## a-SiO2/a-HfO2 heterostructure with a ternary oxide interlayer of 75 cation% Na and 25 cation% Tl
ML-r2SCAN results
remark: a learned potential made the glass; this method failed a lab check; the HfO2 is largely crystalline
threshold shift: -1.525 V

## amorphous SiO2/HfO2 with a dipole layer of Sm oxide
ML-r2SCAN results
remark: a learned potential made the glass; this method failed a lab check; the HfO2 is largely crystalline
threshold shift: -0.492 V